Estimates for ideal, clean interfaces

Formula & Method & Remark & Work of separation [J/m²] \\
\hline
NbB(010) (Cmcm) on SrMg$_2$Sb$_2$(0001) (P$\bar{3}$m1) & ML-estimated r2SCAN+rVV10 & this method failed a lab check: work of separation & 2.03 \\